Estimates for ideal, clean interfaces

According to ML-estimated r2SCAN+rVV10, tetragonal AgAlTe2(101) covered by hexagonal Cd(0001) (remark: this method failed a lab check: work of separation) has a work of separation of 0.6 J/m².